melt-quenched amorphous As₃₆S₅₂Se₁₂ by ML-r²SCAN+D3 (remark: a learned potential made the glass) => energy of formation per atom -0.04 eV atom⁻¹
melt-quenched amorphous As₁₆Se₇₃Ge₁₁ by ML-r²SCAN+D3 (remark: a learned potential made the glass) => energy of formation per atom -0.04 eV atom⁻¹
amorphous Si16Ge4Te54Se26 by ML-r²SCAN+D3 (remark: a learned potential made the glass) => energy of formation per atom -0.07 eV atom⁻¹
amorphous Sc51Si49 oxynitride with 28% N by ML-DFT (r2SCAN) (remark: a learned potential made the glass) => energy of formation per atom -2.72 eV atom⁻¹